Surrogate-model predictions

1. wurtzite AlN, interstitial Cr atom in the first coordination shell of Mn occupying one Al site: ML-HSE06 binding energy of the -1 complex 0.81 eV
2. polar orthorhombic HfO2, iron atom occupying a hafnium site next to an extra, interstitial potassium atom: ML-HSE06 binding energy of the pair in charge state -1 0.99 eV
3. ZnO, Ti on Zn moving with a neighbouring V_Zn carrying total charge -2, wurtzite: ML-r2SCAN migration energy 1.33 eV
4. quartz-type GeO2, nearest-neighbour pair of one Sc atom in place of a host Ge atom and a single S atom replacing O: surrogate HSE06 binding energy of the neutral pair 1.51 eV
5. MgO [Fm-3m], interstitial Co diffusion, rock-salt, charge +3: ML-r2SCAN migration energy 1.26 eV
6. YOF [R-3m], interstitial manganese diffusion, rhombohedral, charge +1: surrogate HSE06 migration barrier 1.33 eV
7. Ni [Fm-3m], F migration by the vacancy mechanism, fcc, on Ni's site, paired with a vacancy of Ni: ML-r2SCAN migration energy 1.05 eV
8. hafnium silicate [I4<sub>1</sub>/amd, #141], migration of the vanadium interstitial, zircon-type, 5+ charge state: surrogate r2SCAN migration barrier 1.19 eV
9. anatase TiO2, F on the O sublattice immediately neighbouring Mg on the Ti sublattice: ML-predicted HSE06 charge-neutral pair binding energy 2.68 eV
10. baddeleyite (ZrO2), Ga_Zr-Be_i complex: ML-HSE06 binding energy (positive if they attract) (Ga_Zr(0) + Be_i(+2) → Ga_Zr–Be_i(+2)) 0.65 eV
11. TaN [P-6m2], C_Ta–V_Ta pair, WC-type: ML-r2SCAN migration barrier 3.49 eV
12. beta-Si3N4 [P63/m], Sn on Si's site next to interstitial Li: ML-estimated HSE06 (remark: shallow levels aren't counted) -1/-3 level relative to the VBM 5.61 eV
13. wurtzite GaN, Mn_Ga-Co_i complex: surrogate HSE06 (remark: shallow levels aren't counted) transition level above valence band (+3/+2) 0.04 eV
14. diamond-cubic Ge [Fd-3m], Pd on the Ge sublattice and O at an interstitial site side by side: ML-HSE06 binding energy for all-neutral constituents 0.54 eV
15. hexagonal La2O3 [P-3m1], Cl replacing an O atom paired with interstitial Mn: estimated HSE06 (remark: shallow levels aren't counted) -1/-2 ionization level above the VBM 5.11 eV
16. diamond, Si on the C site paired with a Ni_i interstitial: ML-HSE06 (remark: shallow levels aren't counted) (+1/0) level measured from the valence band maximum 2.17 eV
17. c-BN, complex of the Ca-on-B substitution and a single Ti atom replacing B at nearest-neighbour separation: surrogate HSE06 (remark: shallow levels aren't counted) 0/-1 level relative to the VBM 4.59 eV
18. silicon, Si-site La with an adjacent Si vacancy [-2]: estimated HSE06 migration barrier 2.67 eV
19. α-quartz SiO2, 1NN complex of I occupying one O site with Zr on the Si sublattice: ML-estimated HSE06 energy gain upon I_O(0) + Zr_Si(0) → I_O–Zr_Si(0) 0.96 eV
20. 4H-SiC, Fe_i defect as a nearest neighbour of the Au-on-C substitution: ML-HSE06 association energy for Au_C(+1) + Fe_i(+1) → Au_C–Fe_i(+2) 0.78 eV
21. zinc-blende GaP, Se at a site normally held by P paired with a single Ti atom replacing Ga at nearest-neighbour distance: ML-HSE06 (remark: shallow levels aren't counted) ε(+2/+1) referenced to the valence band edge 0.39 eV
22. beta-Ga2O3 [C2/m], extra, interstitial Li atom beside a Co interstitial: ML-HSE06 energy gain upon Co_i(+1) + Li_i(+1) → Co_i–Li_i(+2) -0.28 eV
23. α-SnO, interstitial Li next to interstitial Na: ML-estimated HSE06 fixed-charge binding energy (q = +2) -0.08 eV
24. WSe2, B_i in the -1 charge state, bulk 2H: surrogate HSE06 migration energy 1.27 eV
25. rhombohedral LaAlO3, K_i defect immediately neighbouring the V_Al defect: ML-predicted HSE06 (remark: shallow levels aren't counted) 0/-2 level relative to the VBM 1.04 eV
26. 2H-WS2 [P63/mmc], vacancy of S next to interstitial Ni: ML-HSE06 binding energy when E_F lies at mid-gap 1.14 eV
27. InGaZnO4 [P2/m], W in place of one In atom beside Re replacing an In atom, an ordered alloy: ML-estimated HSE06 association energy for Re_In(+1) + W_In(+2) → Re_In–W_In(+3) -0.15 eV
28. fluorite CaF2, complex of a Ge_Ca substitution and an extra, interstitial Cu atom: ML-estimated HSE06 (remark: shallow levels aren't counted) energy of the -2/-3 transition above the valence band top 8.57 eV
29. cubic Sc2O3, As on O's site next to F on O's site: ML-estimated HSE06 association energy for As_O(+3) + F_O(+1) → As_O–F_O(+4) -0.36 eV
30. fluorite CeO2, complex of Sn at a Ce site and a W atom occupying a Ce site: ML-estimated HSE06 (remark: shallow levels aren't counted) +1/0 charge-state transition energy above the VBM 3.06 eV
31. zinc-blende InP, Li at an In site next to a P_In substitution: ML-HSE06 stabilization energy of the pair in Li_In(-2) + P_In(+2) → Li_In–P_In(0) 1.25 eV
32. α-Al2O3, complex of a Se_O substitution and Zn on the Al site: estimated HSE06 binding energy for E_F pinned at mid-gap 0.3 eV